Calculated results with some random noise added

approximate HSE06 run on m-HfO2, Ba on Hf's site next to La on Hf's site (remark: the host may rearrange around Ba_Hf–La_Hf(0); the host may rearrange around Ba_Hf–La_Hf(-1)) finished: 0/-1 ionization level above the VBM = 1.18 eV
approximate HSE06 run on 4H-SiC, fluorine on the carbon site beside arsenic substituting for silicon (remark: at or just beyond a band edge in HSE06) finished: +3/+2 ionization level above the VBM = -0.88 eV
approximate HSE06 run on α-quartz SiO2, fluorine substituting for oxygen paired with an oxygen vacancy finished: location of ε(+1/0) above the valence band edge = 5.34 eV